For Bi0.79Y0.21VO4, the room-temperature ML-estimated high-frequency dielectric constant is 6.3. The ML-estimated high-frequency permittivity of CuTi0.91Fe1.09S4 lies near 12.